## ScS [Fm3̄m], (100) facet
ML-DFT (r2SCAN) results
H adsorption energy (r2SCAN): 0.22 eV

## Rb₅Bi₄Se [Immm], (010) facet
ML-RPBE results
hydrogen adsorption energy calculated with the RPBE functional: 0.22 eV

## Na₂NiO₃ [Cccm], (101) facet
ML-BEEF-vdW, on RPBE's structures results
ΔE_ads of C* (DFT, BEEF-vdW): 2.77 eV

## Rh6Au3In [R-3m], (0001) surface
an ML model of the study of adsorption in HSE06+D4 (starting from r2SCAN's structures) results
adsorption energy of hydrogen from HSE06 with the D4 dispersion correction: 0.01 eV

## Ta4Ni3Si2 [Pmma], (111) surface
ML-RPBE results
oxygen adsorption energy calculated with the RPBE functional: -2.13 eV

## Ca₅O₈ [F4̄3m], (110) facet
ML-RPBE results
hydrogen adsorption energy calculated with the RPBE functional: -0.99 eV

## InZr3N2 [P63/mmc], (10-10) surface
ML-RPBE results
chlorine adsorption energy calculated with the RPBE functional: -2.10 eV

## Cu₃Pb [Pm3̄m], (210) facet
ML-DFT (r2SCAN) results
r²SCAN adsorption energy of CO: -0.96 eV

## SmCu2Ga2 [P4/nmm], (110) surface
ML-DFT (r2SCAN) results
r²SCAN adsorption energy of H₂O: -0.83 eV

## MgCo₂V₂O₈ [C2/m], (100) facet
ML-DFT (r2SCAN) results
r²SCAN adsorption energy of H₂O: -0.99 eV

## Nd5NCa4 [P21/m], (211) surface
ML-RPBE results
ΔE_ads(NH₂) at the RPBE level: -1.45 eV

## Sr₂CuHfS₅ [Cmc2₁], (010) facet
an ML model of the study of adsorption in HSE06 (starting from r2SCAN's structures) results
ΔE_C* (HSE06): 3.94 eV

## CdInAlSe₄ [I4̄], (110) facet
ML-DFT (r2SCAN) results
Cl adsorption energy (r2SCAN): -0.51 eV

## LaCrAu [C2/m], (100) surface
ML-DFT (r2SCAN) results
r²SCAN adsorption energy of CO: -1.64 eV

## Nb₄C₅ [Pm], (001) facet
an ML model of the study of adsorption in HSE06 (starting from r2SCAN's structures) results
ΔE_N* (HSE06): -0.22 eV

## SrSiP₂ [I4̄2d], (110) facet
an ML model of the study of adsorption in HSE06+D4 (starting from r2SCAN's structures) results
adsorption energy of chlorine from HSE06 with the D4 dispersion correction: -1.55 eV